| compound | symmetry | case | method | remark | result |
|---|---|---|---|---|---|
| GaGe6Zr | Pmma | (1 0 1) slab | ML-r2SCAN meta-GGA | - | E_vac − EF 4.52 eV |
| γ-MnP4 | - | Se atom occupying a P lattice site (SeP) | ML-r2SCAN with HSE06 band edges | further charges may be stable | trap level Et − Ev (+/0) 1.20 eV |
| ML MoTe2 on a Pd(111) electrode | - | - | ML-r2SCAN+rVV10 with HSE06 band edges | this method failed a lab check | Schottky barrier to the conduction band 0.87 eV |
| CO4S4Ta2Zr2 | Imm2 | - | ML-r2SCAN meta-GGA | without LO-TO splitting | ω_max(Γ) 1228 1/cm |
| BaZrO3/KTaO3 on Sr0.5Pb0.5HfO3(001) | - | - | an ML model of a dielectric-dependent hybrid + SOC | this method failed a lab check | conduction band offset Ec(KTaO3) − Ec(BaZrO3) -1.38 eV |
| Fe3Mo/amorphous Al2O3 | - | - | ML-r2SCAN meta-GGA | a learned potential made the glass; this method failed a lab check | WF_eff 4.27 eV |
| ML WSSe (S side down) on a TiN(100) electrode | - | - | ML-r2SCAN+rVV10 | - | unrelaxed work of adhesion 0.69 J/m^2 |
| C40H24VN6O6 | P-1 | - | ML-r2SCAN+rVV10 | - | shear modulus G 7.3 GPa |
| S8SnV4 | P21 | - | ML-r2SCAN+rVV10, without spin-orbit coupling, averaged at 300 K | - | average hole effective mass 3.4 m_0 |
| PtCoO2(0001) (R-3m)/FeGa3(001) (P42/mnm) interface | - | - | ML-r2SCAN+rVV10 | this method failed a lab check | ideal work of separation 5.23 J/m^2 |
| amorphous Ta0.44Si0.32Al0.24O2.1 | - | - | an ML model of a learned potential | - | mass density ρm 4.51 g/cm³ |
| ML GaTe on an In(001) electrode | - | - | ML-r2SCAN+rVV10 | - | unrelaxed work of adhesion 0.31 J/m^2 |
| fcc Ag | - | dilute solid solution of palladium | ML-r2SCAN meta-GGA | - | solution energy E_sol (elemental solute reference) -0.22 eV |
| Ba3NbO6 | P21/c | - | ML-r2SCAN meta-GGA | - | compression modulus 88 GPa |
| ClO4Rb | I41/amd | - | ML-r2SCAN and r2SCAN+rVV10 | - | electronic dielectric constant 2.17 |
| Bi4IrPt3 | Pmm2 | - | ML-DFT-LDA | - | compression modulus 138 GPa |
| I-42d ZnSnSb2(101) on I-42d AgAlSe2(101) | - | - | ML-r2SCAN+rVV10 with HSE06 band edges | - | valence band offset Ev(ZnSnSb2) − Ev(AgAlSe2) 1.45 eV |
| LaBiCu2O2Se2 | P4mm | I on Se's site | ML-HSE06 hybrid DFT | further charges may be stable | trap level Et − Ev (0/-) 1.23 eV |
| Ni9Te4 | P21/c | (1 1 0) slab | ML-RPBE | - | RPBE Ead(CO) -1.41 eV |
| Ca2Cu2O3 | C2/m | (201) surface | ML-r2SCAN meta-GGA | - | surface energy γ 0.69 J/m^2 |
| R-3m NaInSe2(10-14) on Fdd2 Ag2O3(110) | - | - | ML-r2SCAN+rVV10 | this method failed a lab check | ideal work of separation 1.79 J/m^2 |
| CoIr | P4/mmm | (2 1 7) slab | ML-r2SCAN meta-GGA | - | E_vac − EF 4.86 eV |
| GaLiO8RbSbTe | P-4 | - | ML-r2SCAN meta-GGA | - | ion-clamped dielectric constant (r²SCAN) 3.07 |
| B2Cr3Fe3O12 | P-1 | (1 0 0) slab | ML-r2SCAN meta-GGA | - | ionization potential (IP) 5.58 eV |